## PdIn6Si2 [Amm2]
ML-r²SCAN results
ε_2^inter(1 eV): 74

## Ca4Pt3Ir [P4/mmm, No. 123]
ML-r²SCAN results
ε_2^inter(1 eV): 53.9

## Zr3NiIrPtAl3 [P-6, No. 174]
ML-r²SCAN results
ε_2^inter(1 eV): 30.6

## TmTa5B12 [Ama2, No. 40]
ML-r²SCAN results
ε_2^inter(1 eV): 40.1